crystal  symmetry  case  theory  result
Te  P3121  (10-12) surface  ML-RPBE  DFT-RPBE adsorption energy E_ads of O 1.85 eV
HfMgCu7Os7  P63mc  (10-13) surface  ML-RPBE  OH adsorption energy (RPBE) -1.04 eV
Y2Ga4O9(100)  C2/m  -  an ML model of the study of adsorption in HSE06+D4 (starting from r2SCAN+rVV10's structures)  sulfur adsorption energy E_ads at the HSE06-D4 level 1.10 eV
Ca6Zn2CuSn4Au(10-1)  Cm  -  ML-BEEF-vdW, on RPBE's structures  BEEF-vdW oxygen adsorption energy E_ads -1.59 eV
FePd7Si8(110)  C2/m  -  an ML model of the study of adsorption in HSE06+D4 (starting from r2SCAN's structures)  hydrogen adsorption energy E_ads at the HSE06-D4 level -0.68 eV
Pd3Ga(111)  Pm-3m  -  ML-RPBE  DFT-RPBE adsorption energy E_ads of N 1.15 eV
Nb4N5(310)  I4/m  -  an ML model of the study of adsorption in HSE06+D4 (starting from r2SCAN's structures)  sulfur adsorption energy E_ads at the HSE06-D4 level -1.11 eV
Sb4O5(001)  Cmmm  -  ML-RPBE  DFT-RPBE adsorption energy E_ads of Cl 0.01 eV
ScTi4O6  Cmcm  (130) surface  an ML model of the study of adsorption in HSE06+D4 (starting from r2SCAN's structures)  hydrogen adsorption energy E_ads at the HSE06-D4 level -0.69 eV
MoFe3  P4/mmm  (001) surface  ML-BEEF-vdW, on RPBE's structures  BEEF-vdW hydrogen adsorption energy E_ads -0.44 eV
Ti9Si8B4  Immm  (112) surface  ML-RPBE  CO adsorption energy (RPBE) -1.53 eV
Ca2YAgS4(001)  P2/m  -  an ML model of the study of adsorption in HSE06+D4 (starting from r2SCAN+rVV10's structures)  oxygen adsorption energy E_ads at the HSE06-D4 level 1.80 eV
Li2CuO2(011)  Immm  -  ML-BEEF-vdW, on RPBE's structures  BEEF-vdW sulfur adsorption energy E_ads 0.14 eV
CaTm5MgS8  Immm  (100) surface  ML-RPBE  DFT-RPBE adsorption energy E_ads of N 0.49 eV
Al4Pd5B(001)  P1  -  an ML model of the study of adsorption in HSE06+D4 (starting from r2SCAN+rVV10's structures)  carbon adsorption energy E_ads at the HSE06-D4 level 3.41 eV
Ca2ZrGa(0001)  R3m  -  ML-RPBE  DFT-RPBE adsorption energy E_ads of C 2.52 eV